Estimated by a model fitted to DFT

Crystal & Functional & Remark & Work of separation [J/m²] \\
\hline
tetragonal Mo₂N (001)/hexagonal Cd (101̄1) interface & ML-r²SCAN+rVV10 & - & 2.19 \\
monoclinic HgCdO₂ (111̄)/orthorhombic ZnO₂H₂ (001) interface & ML-r²SCAN+rVV10 & - & 0.97 \\
P63/mmc Ru2B3(10-12) on Pnma IrSi(011) & ML-r²SCAN+rVV10 & - & 3.63 \\
cubic Al (111)/TiSi₂ (010) [Fddd] interface & ML-r²SCAN+rVV10 & - & 2.49 \\
monoclinic CoGe (100)/cubic HfW₂ (111) interface & ML-r²SCAN+rVV10 & - & 4.48 \\
Pm-3n V3Si(110) on C2/m Sc2Si2O7(010) & ML-r²SCAN+rVV10 & this method failed a lab check: work of separation & 2.14 \\
Sr(111) on LaAlO3(11−20) (rhombohedral perovskite structure) & ML-r²SCAN+rVV10 & this method failed a lab check: a work of adhesion's change between two substrates & 0.92 \\
cubic BaMoO₃ (100)/rhombohedral PdCoO₂ (011̄2) interface & ML-r²SCAN+rVV10 & - & 1.73 \\
hexagonal Ru (101̄1)/orthorhombic Si₂N₂O (100) interface & ML-r²SCAN+rVV10 & this method failed a lab check: work of separation & 2.78 \\
tetragonal Ir₃Si (110)/hexagonal NiAs (101̄1) interface & ML-r²SCAN+rVV10 & - & 3.76 \\
cubic La (100)/cubic AuZn (100) interface & ML-r²SCAN+rVV10 & - & 3.02 \\
orthorhombic TaNi₃ (001)/cubic CaS (100) interface & ML-r²SCAN+rVV10 & this method failed a lab check: work of separation & 1.53 \\
monoclinic Ta₂Se₃ (101̄)/orthorhombic Sb₂Se₃ (100) interface & ML-r²SCAN+rVV10 & this method failed a lab check: work of separation & 0.27 \\
CoAl (110)/ZnO (101̄0) (wurtzite type) interface & ML-r²SCAN+rVV10 & this method failed a lab check: a work of adhesion's change between two substrates & 1.64 \\
Fm-3m Co2MnGa(100) on Pm-3m Ti3AlC(110) & ML-r²SCAN+rVV10 & - & 4.86 \\
cubic Mo (110)/cubic LiGa (100) interface & ML-r²SCAN+rVV10 & - & 2.88 \\
cubic HfRu (110)/cubic Mo (110) interface & ML-r²SCAN+rVV10 & - & 5.69 \\
Fd-3m SrPd2(100) on Fm-3m Pd(100) & ML-r²SCAN+rVV10 & - & 3.1 \\
R-3 La4Ti3O12(0001) on R-3m MgB9N(0001) & ML-r²SCAN+rVV10 & - & 1.26 \\
hexagonal YbSi₂ (112̄1)/cubic Ag (110) interface & ML-r²SCAN+rVV10 & - & 1.77 \\
cubic PrPt₂ (110)/tetragonal MgF₂ (100) interface & ML-r²SCAN+rVV10 & this method failed a lab check: work of separation & 0.99 \\
tetragonal MnIr (101)/monoclinic Y₂Si₂O₇ (010) interface & ML-r²SCAN+rVV10 & this method failed a lab check: work of separation & 1.13 \\
P-31m CaSb2O6(10-12) on I-42d CaGeN2(001) & ML-r²SCAN+rVV10 & - & 2.5 \\
P4/mmm TiAl(001) on P63mc BeO(11-20) & ML-r²SCAN+rVV10 & this method failed a lab check: work of separation & 1.43 \\